Surrogate-model predictions

tetragonal AuI(001) covered by fcc Cu(111) was studied in ML-predicted r²SCAN+rVV10 (remark: this method failed a lab check: work of separation), where its work of separation per unit area equals 0.6 J m-2. Within ML-predicted r²SCAN+rVV10, fcc Rh(100) covered by B2 PrMg(110) is found to have a work of separation per unit area of 4.15 J m-2.